MgIn2HgIr9Au (space group P4/mmm) by ML-r²SCAN → modulus of rigidity 80 GPa
Na2Cu2NiTe4 (space group Fmm2) by ML-r2SCAN+rVV10 → modulus of rigidity 10.9 GPa
La3Mg4Al2 (space group C2/m) by ML-r²SCAN → modulus of rigidity 25.8 GPa
PdAu9Ta12N10 (space group Pm) by ML-r²SCAN → modulus of rigidity 73 GPa
KTa2Se4 (space group Pmmn) by ML-r²SCAN → modulus of rigidity 23.7 GPa
Cd2SeS (space group P-4m2) by ML-r²SCAN → modulus of rigidity 16.0 GPa
C20H24N2O14Rb2 (space group P-1) by ML-r2SCAN+rVV10 → modulus of rigidity 7.3 GPa
Bi2MnRhS6 (space group P21) by ML-r²SCAN → modulus of rigidity 23.6 GPa